Estimated by a model fitted to DFT

formula & functional & remark & separation work [J/m2] \\
\hline
orthorhombic Cu$_3$Ge(100) grown on tetragonal Li$_2$CN$_2$(101) & ML-predicted r2SCAN+rVV10 & this method failed a lab check: work of separation & 0.45 \\
hexagonal Nb$_4$AlC$_3$(0001) grown on D03 LaMg$_3$(100) & ML-predicted r2SCAN+rVV10 & - & 2.41 \\
B2 VTc(111) grown on fcc Cu(100) & ML-predicted r2SCAN+rVV10 & - & 3.54 \\
hexagonal PdTe(10$\bar{1}$1) grown on orthorhombic TlAgTe(100) & ML-predicted r2SCAN+rVV10 & this method failed a lab check: work of separation & 0.65 \\